Crystal & Symmetry & Theory & Result \\
\hline
CuAlSeS & I212121 & ML-HSE06 & ε_inf 5.82 \\
NaAgO2 & P2/c, monoclinic & ML-HSE06 & ε_inf 4.79 \\
ordered LaAl0.5Ga0.5O3 & P-1, triclinic & ML-r²SCAN+U and HSE06 & ε_inf 4.27 \\
MgAl3NOF12 & P-1, triclinic & ML-HSE06 & ε_inf 1.98 \\
CrThAsO6 & P-31c, trigonal & ML-r²SCAN & ε_inf 4.49 \\
HfSnO4 & Cmmm, orthorhombic & ML-r²SCANh & ε_inf 4.02 \\
LiHoGeO4 & Pnma, orthorhombic & ML-r²SCAN & ε_inf 3.23 \\
BaPr2Sn3O10 & Cmcm & ML-r²SCAN & ε_inf 4.11 \\
AlO(NO3) & F-43m, cubic & ML-r²SCAN & ε_inf 2.13 \\
NaIrF5 & C2/c, monoclinic & ML-r²SCAN and HSE06 & ε_inf 2.28 \\
spinel Dy2CdS4 & - & ML-HSE06 & ε_inf 5.30 \\
ZnGa4Sb4Te & P21/c & ML-r²SCAN & clamped-ion permittivity ε∞ computed with the r2SCAN functional 14.0 \\
Al3In2AsH3I3 & P1, triclinic & ML-r²SCAN & clamped-ion permittivity ε∞ computed with the r2SCAN functional 6.23 \\
FeH10Ti8O12 & P2/m, monoclinic & ML-HSE06 & ε_inf 5.65 \\
SrLuSi4N7 & P6_3mc, hexagonal & ML-HSE06 & ε_inf 4.54 \\
GeS & R-3m, rhombohedral & ML-HSE06, on the structure from r²SCAN+rVV10 & ε∞ (HSE06) 10.3 \\